Estimated by a model fitted to DFT

| crystal | theory | remark | interfacial work of separation [J/m2] |
|---|---|---|---|
| tetragonal CdAs2(110) on tetragonal La2Pd2O5(110) | ML-estimated r2SCAN+rVV10 | - | 0.99 |
| R-3m SrCN2(01-12) on Pnma SrTa2O6(100) | ML-estimated r2SCAN+rVV10 | - | 1.06 |
| Os(0001) on top of ilmenite-structured ZnTiO3(0001) | ML-estimated r2SCAN+rVV10 | this method failed a lab check: a work of adhesion's change between two substrates | 1.29 |
| cubic Cs(110) on orthorhombic SrCaSi(100) | ML-estimated r2SCAN+rVV10 | this method failed a lab check: work of separation | 0.33 |
| TaN(11-20) (P-6m2) on cubic InP(110) | ML-estimated r2SCAN+rVV10 | this method failed a lab check: work of separation | 1.76 |
| cubic Mo(100) on monoclinic ZrTe3(001) | ML-estimated r2SCAN+rVV10 | - | 2.43 |
| cubic SrTiO3(100) on cubic HoN(100) | ML-estimated r2SCAN+rVV10 | - | 1.56 |
| tetragonal Sn(100) on monoclinic LaTaO4(100) | ML-estimated r2SCAN+rVV10 | this method failed a lab check: work of separation | 0.5 |
| monoclinic TaSb2(10-1) on hexagonal Cd(10-10) | ML-estimated r2SCAN+rVV10 | - | 0.96 |
| tetragonal Zr9S2(101) on cubic Al(111) | ML-estimated r2SCAN+rVV10 | - | 3.08 |
| P4/mmm NbRu(101) on Fm-3m NaCl(100) | ML-estimated r2SCAN+rVV10 | this method failed a lab check: work of separation | 0.44 |
| rhombohedral RbYS2(11-20) on cubic BaO(100) | ML-estimated r2SCAN+rVV10 | - | 0.71 |
| cubic LiGa(110) on cubic Mg2Si(110) | ML-estimated r2SCAN+rVV10 | this method failed a lab check: work of separation | 1.6 |
| Pt(001) on Nb2C(01−11) (anti-CdI2 structure) | ML-estimated r2SCAN+rVV10 | this method has passed no lab check, and failed one on pairs that react | 4.9 |
| Pm-3m Cu3Au(111) on I4/mmm Hf3Te2(001) | ML-estimated r2SCAN+rVV10 | - | 0.74 |
| Ba(110) on top of MnP-structured NiSi(011) | ML-estimated r2SCAN+rVV10 | this method has passed no lab check, and failed one on pairs that react | 2.28 |
| orthorhombic BaAg2(011) on cubic PrB6(111) | ML-estimated r2SCAN+rVV10 | - | 1.07 |
| orthorhombic LaRh(111) on hexagonal Ho(0001) | ML-estimated r2SCAN+rVV10 | - | 2.35 |
| cubic Ni(111) on orthorhombic Pt2Ge3(100) | ML-estimated r2SCAN+rVV10 | - | 3.29 |
| tetragonal SnO(001) on tetragonal CdZnTe2(001) [zincblende (100)] | ML-estimated r2SCAN+rVV10 | - | 0.28 |
| P4/mbm YB4(100) on Pnma IrGe(011) | ML-estimated r2SCAN+rVV10 | - | 2.52 |
| P-3m1 PtTe2(0001) on Fd-3m ZrMo2(111) | ML-estimated r2SCAN+rVV10 | - | 2.73 |
| Sc(0001) on CeO2(111) (fluorite structure) | ML-estimated r2SCAN+rVV10 | this method failed a lab check: a work of adhesion's change between two substrates | 3.46 |
| Au(001) on top of scheelite-structured CaWO4(112) | ML-estimated r2SCAN+rVV10 | this method failed a lab check: a work of adhesion's change between two substrates | 0.63 |